Machine-learning estimates for materials that may not exist (not first-principles results).

Formula	Functional	Remark	Result
film of HfIr₃ on AlSb(110)	ML-r2SCAN with HSE06 band edges	this method failed a lab check	electron barrier 0.95 eV
amorphous Ge28Si25Se38Te9	ML-r2SCAN+rVV10	a learned potential made the glass	density 4.14 g/cm³